These calculated values have been blurred a little, so none is exact.

The segregation energy from bulk Si0.5Ge0.5 that approximate DFT-HSE06 assigns to Se in place of Ge or Si at the interface of Si0.5Ge0.5 on Ge(001) (1.55×10¹⁴ per cm²) (remark: the alloy is an ordered stand-in) is about 0.0 eV.
In approximate DFT-r2SCAN, the diffusivity activation energy EA associated with migration of the Sn_Al–V_Al pair in fcc Al is 1.3 eV.
In approximate DFT-r2SCAN, the impurity energy at the interface relative to the Ge interior associated with Ge on (001)-oriented Si0.25Ge0.75 with Ga occupying Ge or Si lattice sites at the interface (at a coverage of 1.59 × 10¹⁴ atoms cm⁻²) (remark: the alloy is an ordered stand-in) is about 0.11 eV.
[approximate r²SCAN+rVV10 with HSE06 band edges] The CBO (top layer − the bottom layer) for a vertical InSe/ZrNCl heterostructure of monolayers is 0.6 eV.
